# Neural-network predictions for possibly hypothetical materials (not first-principles results)

GaAsP (P content 12.5%)/ZnCdSe (Zn content 18.75%) interface on GaAs(001); ML-HSE06+SOC (remark: this method failed a lab check); band offset CBM(Zn$_{0.1875}$Cd$_{0.8125}$Se) − CBM(GaAs$_{0.875}$P$_{0.125}$): -0.58 eV
Hf/Sr-doped SiO$_2$ glass (14 cation % Hf and 6 cation % Sr); ML-r2SCAN+rVV10 (remark: a learned potential made the glass); Young's modulus of elasticity: 68 GPa
Al1 Ga1 Se1 Te1 (P3m1); ML-HSE06; estimated energy band gap: 1.31 eV
Ca2 Cu4 Pt6 V1 (P$\bar{3}$), pair of Cu_Pt and Pt_Cu antisite defects, charge: 0; ML-r2SCAN; swap energy ΔE$_{swap}$ for two nearby atoms: 0.17 eV
Ba2 O6 Sn1 V1 (P2$_1$/c), (011) surface plane, from the bulk band edges; ML-r2SCAN+U; valence band maximum below the vacuum level: 3.78 eV
F6 Mn2 Sn1 (P4$_2$/mnm); ML-r2SCAN+U and HSE06; static dielectric constant κ: 13.0
At4 Bi1 Fe3 O4 (Cmmm); ML-r2SCAN+rVV10; estimated energy band gap: 0.37 eV
O3 Pb1 Sn1 (I4/m), (110) surface plane; ML-r2SCAN; valence band maximum below the vacuum level: 5.36 eV
amorphous S48Al37Sc15 oxynitride with 18% N; an ML model of a learned potential; specific mass: 3.10 g/cm³
SrSe(100) contacted by TiSe$_2$(0001); ML-r2SCAN+rVV10 with HSE06 band edges (remark: this method failed a lab check); electron barrier height: 2.70 eV
F6 Rb2 Ru1 (P2$_1$/c); ML-r2SCAN+U; m$_e$*: 48 m_0
(Ca$_{0.85}$Zn$_{0.15}$)O glass; ML-r2SCAN (remark: a learned potential made the glass); static relative permittivity ε$_r$: 13.7
Ca4 Pb1 Te6 Zn1 (Immm), (130) surface plane; ML-r2SCAN+rVV10; surface energy σ: 0.43 J/m^2
Al$_2$O$_3$/crystalline Ta$_3$ZrC$_4$ interface; ML-r2SCAN (remark: a learned potential made the glass); unrelaxed work of separation: 1.40 J/m^2
ScCdZn (Cmmm); ML-r2SCAN+rVV10; estimated energy band gap: 0.00 eV
Ba1 Ni1 O18 Sn2 Ti6 (P2/m), diffusion of interstitial Ba, ion charge: 2, path: the easiest; ML-HSE06 on a learned potential's paths; activation energy for migration: 3.15 eV
Pd(111) on ScN(001) (rock salt structure); ML-r2SCAN+rVV10 with HSE06 band edges; electron barrier height: 0.20 eV
La$_2$O$_2$Te(103) contacted by Au(110), lattice match 3; ML-r2SCAN+rVV10 with HSE06 band edges (remark: this method failed a lab check); electron barrier height: 1.78 eV
LiHSO$_4$·H$_2$O (Cc), (010) surface plane; ML-r2SCAN+rVV10; valence band maximum below the vacuum level: 7.73 eV
Al6 Ga1 In1 Sb8 (P$\bar{1}$), ($\bar{1}$11) surface plane; an ML model of the study of adsorption in HSE06+D4 (starting from r2SCAN's structures); S adsorption energy (HSE06+D4): -0.64 eV
Si$_{27.8}$B$_{9.4}$Ti$_{3.7}$O$_{23.7}$N$_{35.5}$ glass; ML-r2SCAN with HSE06's shift (remark: a learned potential made the glass; this method failed a lab check); estimated E$_{Tauc}$: 3.55 eV
bilayer NaZr2O4(OH); ML-r2SCAN+rVV10 (remark: this method failed a lab check); W$_{sep}$: 0.487 J/m^2
SrCN$_2$(01$\bar{1}$2) on SrWO$_4$(001); ML-r2SCAN+rVV10 (remark: this method failed a lab check); ideal work of separation: 0.75 J/m^2
In0.625Ga0.375As0.0625P0.9375/In0.3125Ga0.6875As0.5625P0.4375 on In0.275Al0.725As(110); ML-HSE06+SOC (remark: this method failed a lab check); band offset VBM(In$_{0.625}$Ga$_{0.375}$As$_{0.0625}$P$_{0.9375}$) − VBM(In$_{0.3125}$Ga$_{0.6875}$As$_{0.5625}$P$_{0.4375}$): -0.26 eV